Neural-network predictions.

ML-r²SCAN run on CsZnAlF6 [Pnma] finished: cohesive energy per atom = 4.56 eV per atom
ML-r²SCAN run on Ba2CePdO6 [Fm-3m] finished: cohesive energy per atom = 5.49 eV per atom